Approximate values: calculated results with some random noise added.

For the conduction band offset ΔEc (positive if lower in GaAs0.75P0.25) for the GaP0.25As0.75/AlP interface on GaAs0.375P0.625(001), the approximate HSE06 + SOC value is about -0.5 eV.
The approximate DFT (r2SCAN) prediction for the Q (diffusion) of diffusion of Mo-site Al via Mo vacancies in molybdenum (Mo) is about 5.03 eV.
The metastable (0/−1) defect level above the top of the valence band that approximate DFT (r2SCAN) assigns to the Ge_Y–Si_Y center in cubic yttrium(III) oxide (Ia-3) is 4.5 eV.
The (+2/0) defect level above the top of the valence band for the Be_C–C_i center in diamond (carbon) (remark: Be_C–C_i(+2) has rearranged away from the named sites; Be_C–C_i(0) has rearranged away from the named sites), according to approximate hybrid DFT (HSE06), is about 2.61 eV.
For diffusion of Ta-site Cu via Ta vacancies in tantalum mononitride (TaN) (P-6m2, WC-type) (remark: 2 of the search's elastic bands or relaxations gave no result, which could hide a lower path), the approximate DFT (r2SCAN) 3D migration energy Em (upper bound) is about 4.36 eV.
For the (0/−1) defect level below the bottom of the conduction band for the Sr_Zr–Y_Zr center in monoclinic zirconium oxide (P21/c) (remark: the host may rearrange around Sr_Zr–Y_Zr(0); the host may rearrange around Sr_Zr–Y_Zr(-1)), the approximate hybrid DFT (HSE06) value is 4.28 eV.
With exchange and correlation described by approximate DFT (r2SCAN), the migration barrier Em in the [0 0 1] direction for interstitial Be diffusion in zirconium oxide (ZrO2) (P21/c, monoclinic, doubly positive) is about 0.34 eV.
For the ideal work of separation with unrelaxed surfaces of largely disordered AlIr on amorphous ZrO2 with 2 O/nm² between them (remark: a learned potential made the glass), approximate DFT (r2SCAN) yields 4.19 J m⁻².
For the O_N–O_N center in aluminium nitride (AlN), approximate DFT (r2SCAN) gives the Eb for (O_N-O_N)⁻² formed from O_N⁻¹ + O_N⁻¹ (positive means attraction) as 0.54 eV.
Approximate hybrid DFT (HSE06) predicts the 3D migration barrier for diffusion of Y-site Zn via Y vacancies in yttrium(III) oxide (Y2O3) (Ia-3, bixbyite, net charge -4) (remark: The guest and the vacancy have formal charges of one sign, so they may repel, and be kept together only by the definition) to be 2.5 eV.
Estimated (0/−2) defect level below the bottom of the conduction band for the N_O–F_i center in baddeleyite (zirconium oxide) (remark: N_O–F_i(0) can rearrange into a lower defect; N_O–F_i can rearrange into a lower defect) (approximate hybrid DFT (HSE06)): 3.24 eV.
Going by approximate HSE06 + SOC, the conduction band offset ΔEc (positive if lower in AlAs0.3125P0.6875) for AlAs0.3125P0.6875/GaAs0.4375P0.5625 on GaAs0.4375P0.5625(110) should be about 0.51 eV.
For the solute segregation energy ΔE_seg referenced to a bulk-like site in Si of Pb in place of Ge or Si at the interface of Si0.5Ge0.5 on Si(001) (1.69×10¹⁴ per cm²) (remark: the alloy is an ordered stand-in), approximate DFT (r2SCAN) yields -0.03 eV.
Within approximate r2SCAN with hybrid band edges, the hole tunneling barrier for amorphous Mg1O0.61N0.26 on GaN (remark: a learned potential made the glass) comes to about -0.2 eV.
Our approximate DFT (r2SCAN) estimate of the partition energy in AlAs relative to GaAs for AlAs on (001) GaAs with P substitution for As at the interface (1.56·10¹⁴ at./cm²) is -0.13 eV.
